# Surrogate-model predictions (not calculations)

ML-r²SCAN+rVV10 with HSE06 band edges run on R-3m Bi2Te2Se(0001) on Fm-3m SrF2(110) finished: valence band offset Ev(Bi2Te2Se) − Ev(SrF2) = 3.48 eV
ML-r²SCAN+rVV10 run on triclinic As1 Hf2 Te4 (space group P-1), (010) surface plane finished: E_surf = 0.29 J/m²
ML-r²SCAN+rVV10 with HSE06 band edges run on Pm-3m SrTiO3(100)/Fm-3m RbI(100) stack finished: valence band offset Ev(SrTiO3) − Ev(RbI) = -0.97 eV
ML-r²SCAN+rVV10 with HSE06 band edges run on GaS monolayer contacted by Co(0001) (remark: this method failed a lab check) finished: Schottky barrier Φn = 0.64 eV
ML-GGA-PBEsol run on tetragonal Co1 Cr1 Er1 Si2 (space group P4/nmm) finished: shear modulus G = 79 GPa
ML-HSE06+D3 run on orthorhombic Ba1 Mg1 S3 Zn1 (space group Pmn21) finished: estimated band gap = 3.36 eV
ML-r²SCAN run on Rh4Fe4Sn (space group I4/mmm) finished: estimated band gap = 0.00 eV
ML-r²SCAN with HSE06 band edges run on VIr on α-Ga2O3(0001) (remark: this method failed a lab check) finished: Schottky barrier Φn = 0.64 eV